Estimates, from a fitted model

ML-estimated band gap [electron volts]:
Sn₀.₃₇Ge₀.₆₃O₂ [#136]: 4.08
Cd₄Sn₀.₀₂Ge₀.₉₈S₆Co₀.₀₀₅: 2.50
AgGaS₁.₀₇Se₀.₉₃: 2.22
Fe₂Mn(SO)₂: 0.96
B0.34Yb1.66CdS4: 2.33
Cd₀.₉₂₆Al₀.₀₆₆Te₀.₈₀₆₄S₀.₂₀₁₆: 1.57
Y₃GaSe₆: 2.03
Cu₀.₂₂Bi₂Se₂.₄S₀.₆: 0.66
SRhP: 1.38
CuSnGe₃Te₈: 0.48
Lu₀.₈₅In₀.₁₅NiO₃: 0.62
CdB₀.₄Al₁.₆S₄: 3.73
TlB₃Si₂S₁₀: 3.25
AgCuIn₂Te₄: 0.91
Ta₂TlPSe₁₀: 1.29
Ca₂HfMoO₇: 3.05